Estimates for ideal, clean interfaces

estimated r2SCAN+rVV10 run on rhombohedral Ni₃C(112̄3)/hexagonal Mg(101̄1) interface finished: W_sep = 3.03 J m⁻²
estimated r2SCAN+rVV10 run on Fm-3m Rh(100) on P6/mmm NbB2(10-11) finished: W_sep = 4.49 J m⁻²
estimated r2SCAN+rVV10 run on tetragonal CoGa₃(001)/tetragonal Ni₃P(110) interface finished: W_sep = 2.66 J m⁻²
estimated r2SCAN+rVV10 run on Fm-3m TbTe(100) on P4/mmm TiAlN2(001) [rock salt (100)] finished: W_sep = 1.06 J m⁻²
estimated r2SCAN+rVV10 run on rhombohedral Bi(011̄5)/hexagonal NbSe₂(0001) interface finished: W_sep = 0.48 J m⁻²
estimated r2SCAN+rVV10 run on Pm-3m HfRu(110) on Fd-3m LaRh2(110) finished: W_sep = 3.76 J m⁻²
estimated r2SCAN+rVV10 run on P4/mmm CoPt(001) on P63/m LaBr3(10-10) (remark: this method failed a lab check: work of separation) finished: W_sep = 0.77 J m⁻²
estimated r2SCAN+rVV10 run on orthorhombic Cu₃Sn(001)/cubic SrSe(100) interface (remark: this method failed a lab check: work of separation) finished: W_sep = 0.7 J m⁻²
estimated r2SCAN+rVV10 run on hexagonal Pd₂Ge(101̄0)/face-centered cubic Ac(110) interface finished: W_sep = 2.97 J m⁻²
estimated r2SCAN+rVV10 run on Cd(0001) coating on SnO₂(101) (rutile structure) (remark: this method failed a lab check: a work of adhesion's change between two substrates) finished: W_sep = 1.15 J m⁻²
estimated r2SCAN+rVV10 run on CrB-type TaB(010)/cubic CsPbBr₃(110) interface (remark: this method failed a lab check: work of separation) finished: W_sep = 1.65 J m⁻²
estimated r2SCAN+rVV10 run on cubic TaN(100)/orthorhombic SnS(100) interface (remark: this method failed a lab check: work of separation) finished: W_sep = 0.74 J m⁻²